According to ML-r2SCAN+D3, amorphous Se6Si3S91 (remark: a learned potential made the glass) has a predicted bandgap without tail states of 2.51 eV. According to ML-r2SCAN+rVV10, BaCaSi (F-43m) has a B$_{0}$ of 30.9 GPa.